The ML-estimated Debye temperature of Re0.95Fe0.05 is usually quoted as 460 K.